# Learned estimates of DFT results for possibly hypothetical materials

Compound  Method  Remark  Interface separation energy [J/m^2]
rutile-type CoF2(100) deposited on cubic BeSe(100)  ML-r2SCAN+rVV10  this method failed a lab check  1.2
Pbcn FeAl3Si2(001) on P63/mmc MoTe2(0001)  ML-r2SCAN+rVV10  this method failed a lab check  0.7
trigonal CaZn2As2(0001) deposited on orthorhombic Cd2GeAs4(100)  ML-r2SCAN+rVV10  this method failed a lab check  0.7
cubic AlAs(110) deposited on cubic ZrO2(111)  ML-r2SCAN+rVV10  this method failed a lab check  0.9
tetragonal MnGa(110) deposited on tetragonal Cu2ZnGeS4(001)  ML-r2SCAN+rVV10  this method failed a lab check  1.2
hexagonal AuSn(10-11) deposited on MAX-phase Ti2GaN(0001)  ML-r2SCAN+rVV10  this method failed a lab check  3.6
P63/mmc Sr(10-11) on R-3m CaCN2(01-12)  ML-r2SCAN+rVV10  this method failed a lab check  0.5
SiC(110) (F-43m) deposited on HgTe2O5(010) (Pbcn)  ML-r2SCAN+rVV10  this method failed a lab check  2.2
tetragonal InGaP2(100) [zincblende (110)] deposited on cubic AlP(110)  ML-r2SCAN+rVV10  this method failed a lab check  2.1
C11b TaNi2(001) deposited on antifluorite K2Te(111), coincidence cell 2  ML-r2SCAN+rVV10  this method failed a lab check  0.8
rhombohedral ZnPtF6(01-12) deposited on 4H SiC(11-20)  ML-r2SCAN+rVV10  this method failed a lab check  2.3
orthorhombic PtF4(100) deposited on cubic GaAs(100)  ML-r2SCAN+rVV10  this method failed a lab check  2.6
cubic SrF2(110) deposited on trigonal HfSe2(0001)  ML-r2SCAN+rVV10  this method failed a lab check  0.3
R-3m Sb(0001) on Fd-3m YRh2(111)  ML-r2SCAN+rVV10  this method failed a lab check  2.4
orthorhombic CuSe2(010) deposited on fcc Cu(110)  ML-r2SCAN+rVV10  this method failed a lab check  1.9
face-centered cubic Pt(100) deposited on hexagonal Ti2AlC(0001)  ML-r2SCAN+rVV10  this method failed a lab check  6.7
hexagonal YCuO2(10-10) deposited on cubic TaN(100)  ML-r2SCAN+rVV10  this method failed a lab check  1.5
Fm-3m ScSe(100) on Pn-3m Cu2O(111)  ML-r2SCAN+rVV10  this method failed a lab check  1.9
CsCl-type TbMg(100) deposited on tetragonal V3B2(100)  ML-r2SCAN+rVV10  this method failed a lab check  3.6
tetragonal Ta2B(001) deposited on tetragonal Ca2ZnN2(001)  ML-r2SCAN+rVV10  this method failed a lab check  2.4
C11b TaNi2(001) deposited on monoclinic BaTi2O5(10-1)  ML-r2SCAN+rVV10  this method failed a lab check  1.9
hexagonal NbN(10-10) deposited on orthorhombic MoO3(100)  ML-r2SCAN+rVV10  this method failed a lab check  0.3
trigonal Sm2O2S(0001) deposited on rhombohedral KErS2(0001)  ML-r2SCAN+rVV10  this method failed a lab check  0.2
body-centered cubic Li(111) deposited on tetragonal BiOI(001)  ML-r2SCAN+rVV10  this method failed a lab check  0.5